amorphous Ta60Y40 oxide | ML-r2SCAN+rVV10 (remark: a learned potential made the glass) | formation energy -3.37 eV/atom
Mn₅Co₆As(112) (space group Immm, no. 71) | ML-DFT-r2SCAN | work function 4.21 eV
Cu₃PdSbSe₅ (space group P1, no. 1) | ML-r2SCAN+rVV10 | formation energy -0.21 eV/atom
Ca2TaN (space group Cmcm) | ML-DFT-r2SCAN | plasma frequency 2.66 eV
GaP₀.₃₁₂₅As₀.₆₈₇₅–Mg₀.₈₁₂₅Zn₀.₁₈₇₅S heterointerface, (001) orientation, at the in-plane lattice constant of GaAs | ML-HSE06 + spin-orbit coupling (remark: this method failed a lab check) | electron barrier from the first layer into the second 0.27 eV
AuNiTe4 (space group Cmcm) | ML-r2SCAN+rVV10 | formation energy -0.09 eV/atom
germanium yttrium oxynitride glass (Ge₀.₆₇Y₀.₃₃O₁.₃₈N₀.₃₀₃) | ML-DFT-r2SCAN (remark: a learned potential made the glass) | estimated gap with tail states 3.16 eV
Na3Sc2SbTe6 (space group C2/m), (010) surface | ML-r2SCAN+rVV10 | surface energy 0.48 J/m2
Cs₂YPuS₄ (space group P1, no. 1) | ML-r2SCAN+rVV10 | electron effective mass 11.9 m_e
AgInMo3O8 (space group P3m1) | ML-DFT-HSE06 | electronic permittivity 5.98
BaCo2V2O8 (space group R-3) | ML-DFT-r2SCAN | bulk modulus 78 GPa
Na₄V₄TeW₃O₂₄ (space group P-1, no. 2), missing O atom (Va_O) | ML-DD-RSH-CAM (remark: further charges may be stable) | transition level above valence band (+1/0) 4.10 eV